ML-r2SCAN with hybrid band edges gives amorphous Si0.7Al0.3O1.59N0.18 on GaN (remark: a learned potential made the glass; this method failed a lab check) a conduction-edge offset (Si0.7Al0.3O1.59N0.18 minus GaN) of 3.69 eV. ML-DFT (r2SCAN) gives the (101) surface of AlO(NO3) in Pnma an ionisation energy of 8.00 eV.